Surrogate-model predictions

α-aluminum oxide [R3̄c, rhombohedral], W_Al-Zn_Al pair / ML-estimated HSE06 (remark: shallow levels aren't counted) / donor level (1+/0) above E_v 3.89 eV
ferroelectric orthorhombic hafnia, Mo_Hf-W_Hf pair / surrogate HSE06 (remark: shallow levels aren't counted) / donor level (1+/0) above E_v 3.52 eV
anatase titania [I4₁/amd, tetragonal], Te_O-Cuᵢ pair / ML-predicted HSE06 (remark: shallow levels aren't counted) / triple donor level (3+/2+) above E_v 1.82 eV
β-gallium(III) oxide [C2/m, monoclinic], Fe_Ga-Coᵢ pair / ML-estimated HSE06 / binding energy E_b ((Fe_Ga-Coᵢ) (q = +2) formed from Fe_Ga (q = 0) + Coᵢ (q = +2), positive means attraction) 0.11 eV
SiC [P63mc], vanadium migration by the interstitial mechanism, 4H, charge 0 / estimated r2SCAN / migration barrier 2.81 eV
diamond cubic Si [Fd-3m], interstitial Co next to interstitial Cr / ML-HSE06 / binding energy E_b ((Coᵢ-Crᵢ) (q = +1) formed from Coᵢ (q = 0) + Crᵢ (q = +1), positive means attraction) 0.58 eV
rhombohedral LAO [R3̄c, rhombohedral], In_Al-Lu_Al pair / ML-predicted HSE06 / binding energy E_b ((In_Al-Lu_Al) (q = 0) formed from In_Al (q = 0) + Lu_Al (q = 0), positive means attraction) 0 eV
monoclinic ZrO2 [P21/c], Mo on Zr's site next to Ti on Zr's site / ML-estimated HSE06 / binding energy E_b ((Mo_Zr-Ti_Zr) (q = 0) formed from Mo_Zr (q = 0) + Ti_Zr (q = 0), positive means attraction) 0.08 eV
alpha-quartz germania [P3₁21, trigonal], Li_Ge-Na_Ge pair / ML-predicted HSE06 (remark: shallow levels aren't counted) / double acceptor level (1-/2-) above E_v 2.68 eV
molybdenite (molybdenum disulphide) [P6₃/mmc, hexagonal], C_S-Zn_Mo pair / surrogate HSE06 / binding energy E_b (p-type limit, E_F = E_v, positive means attraction) 1.11 eV
α-gallium(III) nitride, Nᵢ-Niᵢ pair / estimated HSE06 / binding energy E_b (neutral defects, positive means attraction) 0.95 eV
bixbyite indium(III) oxide [Ia3̄, cubic], Re_In-Se_O pair / surrogate HSE06 / binding energy E_b ((Re_In-Se_O) (q = +2) formed from Re_In (q = +2) + Se_O (q = 0), positive means attraction) 0.31 eV
hexagonal boron nitride, I_N-Niᵢ pair / ML-predicted HSE06 / binding energy E_b ((I_N-Niᵢ) (q = 0) formed from I_N (q = 0) + Niᵢ (q = 0), positive means attraction) 1.92 eV
diamond-cubic germanium, Te_Ge-Mnᵢ pair / estimated HSE06 (remark: shallow levels aren't counted) / triple donor level (3+/2+) above E_v 0.1 eV
cubic gallium(III) arsenide, v_Ga-Fᵢ pair / ML-predicted HSE06 (remark: shallow levels aren't counted) / triple acceptor level (2-/3-) above E_v 1.17 eV
wurtzite aluminum nitride [P6₃mc, hexagonal], Se_N-Crᵢ pair / surrogate HSE06 / binding energy E_b ((Se_N-Crᵢ) (q = +2) formed from Se_N (q = +1) + Crᵢ (q = +1), positive means attraction) -0.46 eV
sphalerite zinc(II) selenide, Li_Zn-Cᵢ pair / ML-predicted HSE06 / binding energy E_b ((Li_Zn-Cᵢ) (q = -1) formed from Li_Zn (q = -1) + Cᵢ (q = 0), positive means attraction) 0.41 eV
zinc-blende Si₀.₅Ge₀.₅, O_Ge-Cᵢ pair, ordered alloy structure / ML-predicted HSE06 / binding energy E_b (neutral defects, positive means attraction) 2.75 eV
CaF₂ (calcium fluoride) [Fm3̄m, cubic], Cr diffusing interstitially, fluorite-type, 1+ charge state / estimated r2SCAN / migration barrier 1.81 eV
InGaZnO4 [P2/m], Lu on Ga's site next to Na on In's site, an ordered alloy / ML-HSE06 / binding energy E_b ((Lu_Ga-Na_In) (q = -1) formed from Lu_Ga (q = 0) + Na_In (q = -1), positive means attraction) 0.17 eV
MgO (magnesia) [Fm3̄m, cubic], C diffusing interstitially, rock-salt, 2- charge state / estimated r2SCAN / migration barrier 2.1 eV
ordered Hf₀.₅Zr₀.₅O₂ [Pc, monoclinic], In_Zr-Oᵢ pair, ordered alloy structure / surrogate HSE06 / binding energy E_b (neutral defects, positive means attraction) 0.63 eV
SiO₂ (silicon dioxide) [P3₂21, trigonal], diffusion of the P_O-v_O complex, α-quartz, 1+ charge state / surrogate HSE06 / migration barrier 4.07 eV